Machine-learning estimates, not calculations

1. Pm3̄m ZrRh₃(111) on a Fd3̄m Si(110) substrate: ML-r2SCAN+rVV10 (remark: this method failed a lab check: work of separation) work of separation 4 J/m²
2. Pm3̄m TaIr₃(100) on a P6₃/mmc Co(101̄1) substrate: ML-r2SCAN+rVV10 work of separation 5.16 J/m²